Machine-learning estimates, not calculations

[ML-HSE] tetragonal rutile tin(IV) oxide, (Ga_Sn–Li_i) defect complex: binding energy of the complex (Fermi energy at the conduction band edge, isolated defects minus complex) = 0.72 eV
[surrogate HSE] β-Ga2O3 (space group C2/m), interstitial Ga next to interstitial Ni (remark: shallow levels aren't counted): Ec − ε(+5/+3) = 2.29 eV